Estimated by a model fitted to DFT

With ML-predicted r2SCAN+rVV10, we obtain for an AcH2(111) (Fm-3m)/Cu2S(100) (P43212) junction (remark: this method failed a lab check: work of separation) a work of separation W_sep of 2.01 J m⁻².
Calculations on a VNi3(001) (I4/mmm)/CsCuO(100) (Cmcm) junction with ML-predicted r2SCAN+rVV10 (remark: this method failed a lab check: work of separation) yield a work of separation W_sep of 1.95 J m⁻².
Calculations on a CuRhO2(01-12) (R-3m)/RbN3(001) (I4/mcm) junction with ML-predicted r2SCAN+rVV10 yield a work of separation W_sep of 0.95 J m⁻².
With ML-predicted r2SCAN+rVV10, we obtain for a LaNi2(110) (Fd-3m)/PrB6(111) (Pm-3m) junction a work of separation W_sep of 2.52 J m⁻².